# Approximate values from a learned model for materials that may not exist (not simulated directly)

| crystal | symmetry | method | daylight through a 10 nm film [%] |
|---|---|---|---|
| MgRh$_{4}$Al$_{3}$ | R-3m | ML-r²SCAN | 28.0 |
| MoPdAg₂ | P-1 | ML-r²SCAN | 19.8 |
| Y$_{6}$As$_{5}$O | C2/m | ML-r2SCAN+rVV10 | 42.4 |
| SnCu5Sb | P4/mmm | ML-r²SCAN | 28.7 |